Estimated by a model fitted to DFT

{"compound": "monoclinic HfO2", "space_group": "P21/c", "system": "complex of Br substituting for O and a Sc_Hf substitution", "method": "ML-HSE06", "remark": "shallow levels aren't counted", "E(+3/+2) − E_VBM [eV]": 0.13}